Surrogate-model predictions

[ML-r²SCAN+rVV10] cubic ThTe (100)/rhombohedral CaCN₂ (01-12) (remark: this method failed a lab check: work of separation): ideal work of separation (W_sep) = 0.93 J/m2
[ML-r²SCAN+rVV10] orthorhombic SrCaSi (101)/tetragonal LaCuOS (101): ideal work of separation (W_sep) = 1.23 J/m2